According to ML-r2SCAN, crystalline YWN<sub>2</sub>/a-HfO<sub>2</sub> (remark: a learned potential made the glass; this method failed a lab check) has an effective metal work function of 3.69 eV.